Rough figures, taken from calculations and perturbed at random

wurtzite GaN [P63mc], In on Ga's site next to Mn on Ga's site | approximate HSE06 | transition level above valence band (0/-1) 2.04 eV
IGZO [P2/m, #10], lithium substituting for zinc neighboring a gallium vacancy, ordered alloy structure | approximate HSE06 (remark: the host may rearrange around Li_Zn–v_Ga(+1); Li_Zn–v_Ga(0) can rearrange into a lower defect; Li_Zn–v_Ga can rearrange into a lower defect) | transition level above valence band (+1/0) 1.24 eV